Surrogate-model predictions

Crystal, Functional, Remark, Result
Nb3Al2C(100) (P4132)/NbN(100) (Fm-3m), ML-predicted r2SCAN+rVV10, -, interface separation energy 3.6 J/m²
F-43m VFeSb(110) on R-3m KYS2(10-14), ML-predicted r2SCAN+rVV10, -, interface separation energy 0.9 J/m²
Mo-ended Mo2B(001) (CuAl2 structure) covered by CuZn(110), ML-predicted r2SCAN+rVV10, "this method has passed no lab check, and failed one on pairs that react", work of interfacial separation per unit area 3.7 J/m²
Ta5N6(10-10) (P63/mcm)/W(110) (Im-3m), ML-predicted r2SCAN+rVV10, -, interface separation energy 4.5 J/m²
Mo2N(101) (I41/amd)/SrBi2O4(100) (C2/m), ML-predicted r2SCAN+rVV10, this method failed a lab check: work of separation, interface separation energy 1.2 J/m²
Tl2PtCl6(111) (Fm-3m)/BN(0001) (P63/mmc), ML-predicted r2SCAN+rVV10, -, interface separation energy 0.4 J/m²
LaTe(100) (Fm-3m)/Ti3Al(10-10) (P63/mmc), ML-predicted r2SCAN+rVV10, -, interface separation energy 2.2 J/m²
RuAl(100) (Pm-3m)/FeAl3Si2(001) (Pbcn), ML-predicted r2SCAN+rVV10, -, interface separation energy 6.3 J/m²
P2/c GdTaO4(001) on Fdd2 Ag2O3(010), ML-predicted r2SCAN+rVV10, -, interface separation energy 1.7 J/m²
Cs2PtCl6(111) (Fm-3m)/CaZn2P2(0001) (P-3m1), ML-predicted r2SCAN+rVV10, -, interface separation energy 0.4 J/m²
ScPt(110) (Pm-3m)/Nb3Sn(110) (Pm-3n), ML-predicted r2SCAN+rVV10, -, interface separation energy 3.4 J/m²
Pnma IrSi(010) on P63/m Ba4Ta2O9(0001), ML-predicted r2SCAN+rVV10, this method failed a lab check: work of separation, interface separation energy 0.6 J/m²